amorphous PbBiOx (Pb:Bi = 55:45) was studied in ML-r2SCAN with HSE06's shift (remark: a learned potential made the glass; this method failed a lab check), where its predicted Tauc gap equals 2.8 eV.

Within ML-r2SCAN with HSE06's shift, amorphous Al-Ba-Si-Hf-O-N (cation ratio Al:Ba:Si:Hf = 51:27:16:6, N/(N+O) = 0.55) (remark: a learned potential made the glass; this method failed a lab check) is found to have a predicted Tauc gap of 3.7 eV.

amorphous SiAlBYOx (Si:Al:B:Y = 60:20:14:6) was studied in ML-r2SCAN with HSE06's shift (remark: a learned potential made the glass; this method failed a lab check), where its predicted Tauc gap equals 6.8 eV.

amorphous hafnium titanium oxide (Hf0.66Ti0.34O2) was studied in ML-r2SCAN with HSE06's shift (remark: a learned potential made the glass; this method failed a lab check), where its predicted Tauc gap equals 4.3 eV.

amorphous Pb61B39 oxide was studied in ML-r2SCAN with HSE06's shift (remark: a learned potential made the glass; this method failed a lab check), where its predicted Tauc gap equals 3.3 eV.

Within ML-r2SCAN with HSE06's shift, amorphous Si31Ta33Te23Se13 (remark: a learned potential made the glass; this method failed a lab check) is found to have a predicted Tauc gap of 1.8 eV.

amorphous WTiOx (W:Ti = 57:43) was studied in ML-r2SCAN with HSE06's shift (remark: a learned potential made the glass; this method failed a lab check), where its predicted Tauc gap equals 4.0 eV.

amorphous Ge87Ti13 oxide was studied in ML-r2SCAN with HSE06's shift (remark: a learned potential made the glass; this method failed a lab check), where its predicted Tauc gap equals 5.0 eV.

Within ML-r2SCAN with HSE06's shift, amorphous PWGaOx (P:W:Ga = 68:19:13) (remark: a learned potential made the glass; this method failed a lab check) is found to have a predicted Tauc gap of 4.4 eV.

amorphous Al62Si21Hf17 oxide was studied in ML-r2SCAN with HSE06's shift (remark: a learned potential made the glass; this method failed a lab check), where its predicted Tauc gap equals 6.1 eV.

amorphous HfTaScOx (Hf:Ta:Sc = 37:34:29) was studied in ML-r2SCAN with HSE06's shift (remark: a learned potential made the glass; this method failed a lab check), where its predicted Tauc gap equals 5.0 eV.

Within ML-r2SCAN with HSE06's shift, amorphous silicon strontium oxide (Sr/(Si+Sr) = 0.22) (remark: a learned potential made the glass; this method failed a lab check) is found to have a predicted Tauc gap of 6.5 eV.

amorphous SnWZnOx (Sn:W:Zn = 70:16:14) was studied in ML-r2SCAN with HSE06's shift (remark: a learned potential made the glass; this method failed a lab check), where its predicted Tauc gap equals 3.1 eV.

amorphous Zn36Ge35Te29 was studied in ML-r2SCAN with HSE06's shift (remark: a learned potential made the glass; this method failed a lab check), where its predicted Tauc gap equals 0.8 eV.

Within ML-r2SCAN with HSE06's shift, amorphous Sb33Ge18Zn21Te28 (remark: a learned potential made the glass; this method failed a lab check) is found to have a predicted Tauc gap of 0.5 eV.

Within ML-r2SCAN with HSE06's shift, amorphous N72Al28 oxide (remark: a learned potential made the glass; this method failed a lab check) is found to have a predicted Tauc gap of 4.7 eV.

Within ML-r2SCAN with HSE06's shift, amorphous Zr93Ge4Hf3 oxide (remark: a learned potential made the glass; this method failed a lab check) is found to have a predicted Tauc gap of 5.1 eV.

Within ML-r2SCAN with HSE06's shift, amorphous Zr-B-O-N (cation ratio Zr:B = 75:25, N/(N+O) = 0.18) (remark: a learned potential made the glass; this method failed a lab check) is found to have a predicted Tauc gap of 3.9 eV.

Within ML-r2SCAN with HSE06's shift, amorphous As–Sb–Se (13 at.% As, 15 at.% Sb and 72 at.% Se) (remark: a learned potential made the glass; this method failed a lab check) is found to have a predicted Tauc gap of 1.3 eV.

amorphous Si-Al-Nb-O-N (cation ratio Si:Al:Nb = 54:32:14, N/(N+O) = 0.53) was studied in ML-r2SCAN with HSE06's shift (remark: a learned potential made the glass; this method failed a lab check), where its predicted Tauc gap equals 3.5 eV.

amorphous Ga–Ge–Te (31 at.% Ga, 40 at.% Ge and 29 at.% Te) was studied in ML-r2SCAN with HSE06's shift (remark: a learned potential made the glass; this method failed a lab check), where its predicted Tauc gap equals 0.7 eV.

amorphous In11Sb5Te51Se33 was studied in ML-r2SCAN with HSE06's shift (remark: a learned potential made the glass; this method failed a lab check), where its predicted Tauc gap equals 0.7 eV.

amorphous Ga–Ge–Te (24 at.% Ga, 57 at.% Ge and 19 at.% Te) was studied in ML-r2SCAN with HSE06's shift (remark: a learned potential made the glass; this method failed a lab check), where its predicted Tauc gap equals 0.6 eV.

amorphous AlLaTiOx (Al:La:Ti = 44:34:22) was studied in ML-r2SCAN with HSE06's shift (remark: a learned potential made the glass; this method failed a lab check), where its predicted Tauc gap equals 4.7 eV.